Machine-learning estimates, not calculations

We ran ML-estimated r2SCAN+rVV10 on the orthorhombic CuTe (001)/orthorhombic Hf3AlN (001) interface and found that its work per unit area to separate the interface into two free surfaces is 1.69 J/m^2.